Crystal, Symmetry, Functional, Surface energy per unit area [J m⁻²]
CuScO2(320) slab, Pna21, ML-r2SCAN, 0.96